Compound  Symmetry  Functional  Bulk modulus [GPa]
Ba2Ge2Bi  C2/m  ML-r2SCAN  33
Rh3Ga7  Im-3m  ML-r2SCAN  120
Sn7PbS8  Fm-3m  ML-r2SCAN+rVV10  59
La5InSi4  I4/m  ML-r2SCAN+rVV10  62